Machine-learning estimates, not calculations

cubic ScNiBi(110) deposited on rhombohedral ScCl₃(0001) was studied in ML-estimated r2SCAN+rVV10, where its work of separation (WoS) equals 0.31 J m⁻².
rhombohedral BiFeO₃(112̄0) deposited on cubic SrF₂(110) was studied in ML-estimated r2SCAN+rVV10, where its work of separation (WoS) equals 1.02 J m⁻².
Within ML-estimated r2SCAN+rVV10, Sn(100) on PbWO4(001) (scheelite structure) (remark: this method failed a lab check: a work of adhesion's change between two substrates) is found to have an interfacial cleavage energy of 0.39 J m⁻².
bcc K(111) deposited on hexagonal Ti₂AlC(0001) was studied in ML-estimated r2SCAN+rVV10, where its work of separation (WoS) equals 0.92 J m⁻².
Within ML-estimated r2SCAN+rVV10, monoclinic In₂Ge₂O₇(110) deposited on rock-salt NiO(100) is found to have a work of separation (WoS) of 0.99 J m⁻².
tetragonal CrO₂(101) deposited on hexagonal LiPd(101̄0) was studied in ML-estimated r2SCAN+rVV10, where its work of separation (WoS) equals 2.33 J m⁻².
hexagonal ZnO(101̄0) deposited on orthorhombic Ca₂SiO₄(100) was studied in ML-estimated r2SCAN+rVV10, where its work of separation (WoS) equals 1.68 J m⁻².
tetragonal CoPt(100) deposited on monoclinic Ga₂Se₃(010) was studied in ML-estimated r2SCAN+rVV10 (remark: this method failed a lab check: work of separation), where its work of separation (WoS) equals 1.84 J m⁻².
P-31m Ta2N(11-2-1) on Cmcm CaAg(001) was studied in ML-estimated r2SCAN+rVV10, where its work of separation (WoS) equals 2.15 J m⁻².
orthorhombic SrCaGe(001) deposited on cubic InP(111)A was studied in ML-estimated r2SCAN+rVV10, where its work of separation (WoS) equals 1.32 J m⁻².
fcc Th(100) deposited on tetragonal Mo₅Ge₃(100) was studied in ML-estimated r2SCAN+rVV10, where its work of separation (WoS) equals 2.89 J m⁻².
Within ML-estimated r2SCAN+rVV10, hexagonal Be(0001) deposited on tetragonal NbAs(101) is found to have a work of separation (WoS) of 2.71 J m⁻².